Estimated by a model fitted to DFT

zinc oxide, Bi<sub>i</sub> migration, charge state +3 | surrogate DFT (r2SCAN) | migration barrier: 1.26 eV
germanium, Lu<sub>i</sub> migration, charge state +3 | ML-DFT (r2SCAN) | migration barrier: 1.37 eV
4H-silicon carbide, Mn<sub>i</sub> migration, charge state +2 | ML-hybrid DFT (HSE06) | migration barrier: 2.94 eV
diamond-cubic carbon, vacancy-assisted diffusion of substitutional bismuth on carbon sites, charge state 0 | ML-estimated DFT (r2SCAN) | migration barrier: 10.77 eV
bixbyite yttria, vacancy-assisted diffusion of substitutional chlorine on oxygen sites, charge state +3 | estimated DFT (r2SCAN) | migration barrier: 1.55 eV
bulk 2H-molybdenum disulphide, W<sub>i</sub> migration, charge state 0 | estimated DFT (r2SCAN) | migration barrier: 1.39 eV
In2O3 (space group Ia-3), As migration by the interstitial mechanism, bixbyite, charge +1 | estimated DFT (r2SCAN) | migration barrier: 1.44 eV
ZrO2 (space group P42/nmc), Ta migration by the interstitial mechanism, tetragonal, charge +5 | ML-predicted DFT (r2SCAN) | migration barrier: 2.86 eV
La2O3 (space group P-3m1), Te migration by the interstitial mechanism, hexagonal, charge 0 | ML-DFT (r2SCAN) | migration barrier: 0.68 eV
Y3Al5O12 (space group Ia-3d), Cr migration by the interstitial mechanism, garnet, charge 0 | estimated DFT (r2SCAN) | migration barrier: 0.67 eV
rutile germania, Ga<sub>i</sub> migration, charge state +1 | estimated DFT (r2SCAN) | migration barrier: 0.59 eV
Nb (space group Im-3m), O migration by the vacancy mechanism, bcc, on Nb's site, paired with a vacancy of Nb | ML-DFT (r2SCAN) | migration barrier: 1.09 eV
silicon, vacancy-assisted diffusion of substitutional hydrogen on silicon sites, charge state +1 | surrogate hybrid DFT (HSE06) | migration barrier: 1.6 eV
AlAs (space group F-43m), Ga migration by the vacancy mechanism, zinc-blende, on As's site, paired with a vacancy of As, charge +1 | ML-estimated hybrid DFT (HSE06) | migration barrier: 2.51 eV
ZrSiO4 (space group I41/amd), Ge migration by the interstitial mechanism, zircon-type, charge +4 | surrogate DFT (r2SCAN) | migration barrier: 1.05 eV
orthorhombic disilicon dinitride oxide, Ru<sub>i</sub> migration, charge state +1 | ML-predicted DFT (r2SCAN) | migration barrier: 0.62 eV